Estimates for ideal, clean interfaces

HfTe$_{2}$(0001) (P-3m1)/YbPd(111) (Pm-3m) | ML-predicted r2SCAN+rVV10 | work per unit area to separate the interface into two free surfaces 1.43 J/m2